Crystal, Space group, Case, Functional, Remark, ΔEf of the defect at midgap under optimal growth conditions for its formation [eV]
orthorhombic Li2NbO4Ta, Amm2, H_i center, "an ML model of the study of a defect (r²SCAN+rVV10, against HSE06's band edges)", further charges may be stable, 2.76